# Learned estimates of DFT results for possibly hypothetical materials (not first-principles results)

With ML-r2SCAN, we obtain for ReTcO (P6₃mc, #186) a shear modulus of 127 GPa.
Calculations on SrAg₈Ga₄ (I4/mmm, #139) with ML-r2SCAN yield a shear modulus of 25 GPa.
With ML-r2SCAN+rVV10 with HSE06 band edges, we obtain for Pt(001) on C(001) (diamond structure) an electron barrier of 4.5 eV.
With ML-r2SCAN+rVV10, we obtain for glassy Si₀.₅₄B₀.₃₅Zr₀.₁₁O₁.₄₉₁N₀.₂₂₃ (remark: a learned potential made the glass) a formation energy of -2.6 eV/atom.
With ML-r2SCAN+U, we obtain for Ca₂NiAsO₆ (P4/mmm, #123) a predicted band gap of 0.0 eV.
Calculations on rhombohedral IrF₃ (011̄2) grown on orthorhombic Rb₂ZnCl₄ (010) with ML-r2SCAN+rVV10 with HSE06 band edges yield a valence offset (film less substrate) of 1.9 eV.
Calculations on In0.625Al0.1875Ga0.1875As/AlAs on GaAs(001) with ML-HSE06 with spin–orbit coupling (remark: this method failed a lab check) yield an electron barrier from the first layer into the second of 0.4 eV.
With ML-r2SCAN, we obtain for Hf₂Cu/InAlP₂ (001) an interface energy of -0.4 J/m².
With ML-HSE06, we obtain for Mo incorporated on the vanadium sublattice in RbVO(P₂O₇) (P2₁/c, #14) (remark: further charges may be stable) a transition level above valence band (+1/0) of 2.1 eV.
Calculations on LiBaInS₃ (Imm2, #44) with ML-r2SCAN yield an electronic permittivity by r2SCAN of 5.2.
With an ML model of a dielectric-dependent hybrid with spin–orbit coupling, we obtain for LaAl0.25Sc0.75O3/Ca0.5Pb0.5Zr0.5Sn0.5O3 on CaSnO3(001) (remark: this method failed a lab check) a hole barrier from the first layer into the second of -0.9 eV.
With ML-r2SCAN with hybrid band edges, we obtain for the Be₀.₅Si₀.₅O₁.₂₉N₀.₁₄/4H-SiC insulator-semiconductor interface (remark: a learned potential made the glass; this method failed a lab check) an electron barrier of 2.4 eV.